formula	theory	remark	Φ_Bn [eV]
Hf5Sn3 on diamond(110)	ML-r²SCAN with HSE06 band edges	this method failed a lab check	4.3
CoSi on top of AlGaN2(10-10)	ML-r²SCAN with HSE06 band edges	this method failed a lab check	1.6
ScIr on top of Si(001), with Al segregation	ML-r²SCAN with HSE06 band edges	this method failed a lab check	0.3
Pt5Ga3 on top of β-Ga2O3(001)	ML-r²SCAN with HSE06 band edges	this method failed a lab check	1.0
Nb3Ga on GaN(0001)	ML-r²SCAN with HSE06 band edges	this method failed a lab check	0.7
PtAl2 on AlGaN2(0001)	ML-r²SCAN with HSE06 band edges	this method failed a lab check	1.5
LaS on top of AlGaN2(000-1)	ML-r²SCAN with HSE06 band edges	this method failed a lab check	2.3
TiIr3 on O-terminated diamond(001)	ML-r²SCAN with HSE06 band edges	this method failed a lab check	3.3